Surrogate-model predictions

| Formula | Space group | Case | Theory | Result |
|---|---|---|---|---|
| ZnTe | F-43m | interstitial Al diffusion, zinc-blende, charge -1 | ML-r2SCAN | long-range migration barrier 0.95 eV |
| GaP | F-43m | Be migration by the interstitial mechanism, zinc-blende, charge +2 | ML-HSE06 | migration enthalpy 0.81 eV |
| YOF | R-3m | Na hopping via vacancies, rhombohedral, on Y's site, paired with a vacancy of Y, charge -5 | estimated r2SCAN | migration barrier 2.63 eV |
| InGaZnO4 | P2/m | interstitial As diffusion, ordered crystalline, charge +5 | ML-estimated r2SCAN | kinetic barrier to long-range diffusion 1.98 eV |
| LiTaO3 | R3c | Cd interstitial in the 0 charge state, rhombohedral | ML-predicted HSE06 | long-range migration barrier 0.94 eV |
| zinc-blende InP | - | interstitial Hf in charge state +1 | surrogate r2SCAN | migration enthalpy 1.51 eV |
| bixbyite In2O3 | - | H interstitial [+1] | surrogate HSE06 | hopping barrier for long-range diffusion 0.96 eV |
| SiC | F-43m | Cr migration by the interstitial mechanism, 3C, charge +2 | surrogate r2SCAN | migration barrier 3.34 eV |
| Al2O3 | R-3c | migration of interstitial Ge, corundum, charge -2 | ML-HSE06 | migration barrier 1.7 eV |
| wurtzite AlN | - | +2 state of S atom at an interstitial site | ML-estimated HSE06 | migration energy 1.66 eV |
| ZnSe | F-43m | vacancy-assisted Hf on Zn sites (with V_Zn) [-2], zinc-blende | ML-estimated r2SCAN | hopping barrier for long-range diffusion 1.72 eV |
| rutile TiO2 | - | Zn(Ti) diffusing via V(Ti) with charge -6 | surrogate r2SCAN | kinetic barrier to long-range diffusion 1.55 eV |
| BeO | P63mc | C migration by the vacancy mechanism, wurtzite, on O's site, paired with a vacancy of O, charge 0 | ML-predicted HSE06 | migration barrier 3.1 eV |
| SnO | P4/nmm | Br_int carrying total charge +1, tetragonal | ML-r2SCAN | migration barrier 0.79 eV |
| ZrSiO4 | I41/amd | Sb in interstitial configuration in charge state +1, zircon-type | surrogate r2SCAN | migration energy 0.57 eV |
| Pt | Fm-3m | F interstitial, fcc | estimated r2SCAN | migration barrier 1.07 eV |
| ZrO2 | P21/c | Se on interstitial sites, q = +2, monoclinic | surrogate r2SCAN | migration energy 2.49 eV |
| zinc-blende AlAs | - | Ca interstitial in the +2 charge state | ML-r2SCAN | hopping barrier for long-range diffusion 1.56 eV |
| WSe2 | - | interstitially diffusing Ga in charge state +1, bulk 2H | ML-predicted HSE06 | activation energy for migration 1.36 eV |
| tetragonal SrTiO3 | - | +1 state of In atom at an interstitial site | ML-HSE06 | migration energy 1.06 eV |
| ZrN | Fm-3m | vacancy-mediated Ca diffusion, rock-salt, on Zr's site, paired with a vacancy of Zr | ML-predicted r2SCAN | migration barrier 3.79 eV |
| Sc2O3 | - | Mo in interstitial configuration carrying total charge +3, bixbyite | ML-predicted r2SCAN | migration barrier 2.29 eV |
| SiO2 | - | Ge in interstitial configuration [+4], α-quartz | ML-predicted r2SCAN | kinetic barrier to long-range diffusion 0.67 eV |
| germanium | - | Cd_int carrying total charge +2 | ML-predicted r2SCAN | migration barrier 0.41 eV |